Machine-learning estimates, not calculations

estimated HSE06 run on monoclinic HfO2 (P21/c), Ba on Hf's site next to Na on Hf's site finished: binding energy (positive if they attract) (Ba_Hf(-2) + Na_Hf(-3) → Ba_Hf–Na_Hf(-5)) = -0.73 eV
ML-estimated HSE06 run on 4H-CSi, Ru_i diffusion, charge state +1 finished: migration barrier = 2.68 eV